Surrogate-model predictions

Crystal  Space group  System  Method  Remark  Result
4H-silicon carbide  -  Bi$_\text{C}$-In$_\text{C}$ pair  estimated HSE06  shallow levels aren't counted  charge-state transition level (+/0) referenced to the VBM 1.39 eV
wurtzite gallium nitride  -  v$_\text{Ga}$-Na$_\text{i}$ pair  estimated HSE06  shallow levels aren't counted  charge-state transition level (−/2−) referenced to the VBM 1.52 eV
theta-alumina  -  C$_\text{O}$-Sn$_\text{Al}$ pair  estimated HSE06  shallow levels aren't counted  charge-state transition level (5+/4+) referenced to the VBM 0.77 eV
monoclinic HfO2  P21/c  Mn on Hf's site next to Sc on Hf's site  ML-estimated HSE06  shallow levels aren't counted  charge-state transition level (0/−) referenced to the VBM 1.35 eV
HfZrO4  Pc  Al on Hf's site next to W on Zr's site, an ordered alloy  ML-estimated HSE06  shallow levels aren't counted  charge-state transition level (2+/+) referenced to the VBM 0.69 eV
α-quartz germanium dioxide  P3$_{1}$21  As$_\text{Ge}$-Ca$_\text{Ge}$ pair  estimated HSE06  shallow levels aren't counted  charge-state transition level (+/0) referenced to the VBM 1.62 eV
zinc-blende GaAs  F-43m  Mn on Ga's site next to a vacancy of Ga  surrogate HSE06  shallow levels aren't counted  charge-state transition level (+/0) referenced to the VBM 0.09 eV
β-silicon nitride  P6$_{3}$/m  In$_\text{Si}$-Sc$_\text{Si}$ pair  surrogate HSE06  shallow levels aren't counted  charge-state transition level (0/−) referenced to the VBM 0.64 eV
wurtzite AlN  P63mc  Ca on Al's site next to interstitial K  ML-estimated HSE06  shallow levels aren't counted  charge-state transition level (+/0) referenced to the VBM 0.68 eV
zirconium silicate  I4$_{1}$/amd  K$_\text{Si}$-O$_\text{Si}$ pair  surrogate HSE06  shallow levels aren't counted  charge-state transition level (0/−) referenced to the VBM 2 eV
monoclinic ZrO2  P21/c  Fe on Zr's site next to interstitial C  estimated HSE06  shallow levels aren't counted  charge-state transition level (2+/0) referenced to the VBM 3.08 eV
disilicon dinitride oxide  Cmc2$_{1}$  Ge$_\text{Si}$-Ti$_\text{Si}$ pair  ML-HSE06  shallow levels aren't counted  charge-state transition level (0/−) referenced to the VBM 4.38 eV
cubic zinc telluride  -  Si$_\text{Zn}$-Cr$_\text{i}$ pair  surrogate HSE06  shallow levels aren't counted  charge-state transition level (0/2−) referenced to the VBM 2.14 eV
2H-molybdenum disulfide  P6$_{3}$/mmc  Si$_\text{Mo}$-Sn$_\text{Mo}$ pair  ML-predicted HSE06  shallow levels aren't counted  charge-state transition level (0/−) referenced to the VBM 0.05 eV
diamond cubic silicon  Fd$\bar{3}$m  Al$_\text{Si}$-Au$_\text{Si}$ pair  ML-HSE06  shallow levels aren't counted  charge-state transition level (+/0) referenced to the VBM 0.13 eV
MgO  Fm-3m  As on Mg's site next to interstitial N  surrogate HSE06  shallow levels aren't counted  charge-state transition level (+/0) referenced to the VBM 3.14 eV
carbon  Fd$\bar{3}$m  Co$_\text{C}$-S$_\text{C}$ pair  ML-HSE06  shallow levels aren't counted  charge-state transition level (−/2−) referenced to the VBM 5.25 eV
rutile tin dioxide  P4$_{2}$/mnm  Cu$_\text{Sn}$-Zn$_\text{Sn}$ pair  ML-predicted HSE06  shallow levels aren't counted  charge-state transition level (2−/3−) referenced to the VBM 2.01 eV
h-boron nitride  P6$_{3}$/mmc  C$_\text{N}$-Y$_\text{B}$ pair  surrogate HSE06  shallow levels aren't counted  charge-state transition level (2+/+) referenced to the VBM 0.29 eV
bixbyite scandium oxide  -  Sc$_\text{O}$-v$_\text{O}$ pair  ML-predicted HSE06  shallow levels aren't counted  charge-state transition level (0/−) referenced to the VBM 4.65 eV
rhombohedral LaAlO3  R-3c  C on La's site next to N on O's site  surrogate HSE06  shallow levels aren't counted  charge-state transition level (4−/5−) referenced to the VBM 5.33 eV
alpha-quartz silica  -  N$_\text{O}$-O$_\text{i}$ pair  surrogate HSE06  shallow levels aren't counted  charge-state transition level (0/−) referenced to the VBM 3.78 eV
anatase TiO2  I41/amd  In on Ti's site next to a vacancy of O  ML-predicted HSE06  shallow levels aren't counted  charge-state transition level (2+/+) referenced to the VBM 0.63 eV
CuAu-I ordered InGaAs2  P-4m2  Be on In's site next to W on In's site, an ordered alloy  ML-predicted HSE06  shallow levels aren't counted  charge-state transition level (+/0) referenced to the VBM 0.5 eV